Machine-learning estimates, not calculations

formula & functional & remark & work of separation [J/m²] \\
\hline
Pd$_{7}$Se$_{4}$(100) on CaTiO$_{3}$(010) & estimated r2SCAN+rVV10 & this method failed a lab check: work of separation & 1.05 \\
HfMo$_{2}$(100) on Ir$_{2}$Si(001) & estimated r2SCAN+rVV10 & - & 5.23 \\